At the ML-r²SCAN+rVV10 level, TlAlTe3 (22-1) in #9 shows a VBM depth below vacuum of 5.12 eV.
According to ML-r2SCAN, La3Ta on amorphous SiO2 (remark: a learned potential made the glass) has an unrelaxed work of separation of 2.82 J m⁻².
At the ML-r²SCAN+U level, In2RhAlO6 in #1 shows a bulk modulus B of 201 GPa.
According to ML-HSE06+SOC, the Al0.1875Ga0.8125As0.125Sb0.875/Al0.3125Ga0.6875As0.125Sb0.875 interface grown on InP0.5625Sb0.4375(110) (remark: this method failed a lab check) has a conduction band offset (Al0.3125Ga0.6875As0.125Sb0.875 relative to Al0.1875Ga0.8125As0.125Sb0.875) of 0.14 eV.
According to ML-HSE06, H_{i} in ordered Hf0.75Zr0.25S2 in #166 (remark: further charges may be stable) has a (+1/0) donor level above the valence band of 1.69 eV.
At the ML-r2SCAN level, amorphous Co86Zr9C5 (remark: a learned potential made the glass) shows a dens. of 8.49 g/cc.
At the ML-r²SCAN with HSE06 band edges level, Ag_{Al} in Y3AlO6 in #36 (at the chemical potential limit most favorable to the defect) (remark: further charges may be stable) shows a defect formation energy E^f for a mid-gap Fermi level of 1.32 eV.
At the ML-r2SCAN level, CaAcY4Al3O13 in #4 shows an electron effective mass of 1.14 m_0.
At the ML-r2SCAN level, GeHf in #216 (T = 300 K) shows a lattice thermal conductivity without isotope scattering of 26.3 W m-1 K-1.
According to ML-r²SCAN with HSE06 band edges, Y_{Rb} in Rb3Y2ScSe2S4 in #164 (at the chemical potential limit most favorable to the defect) (remark: further charges may be stable) has a defect formation energy E^f for a mid-gap Fermi level of -0.04 eV.
According to ML-r2SCAN, AgGa2O2(AsO4) in #15 has a hole effective mass m_p* of 10.1 m_0.
According to ML-r2SCAN, ScAl3Ga3Pt2 in #187 has a heat of formation of -0.74 eV/atom.